Task: estimate the ML-DFT-r2SCAN result for AlZr3C4 (Pm-3m).
Answer: modulus of rigidity 135 GPa

Task: estimate the ML-r2SCAN+rVV10 result for the cubic LiBr(100)/cubic Cu2O(110) interface, fit 2 (remark: this method failed a lab check).
Answer: separation work 0.78 J/m²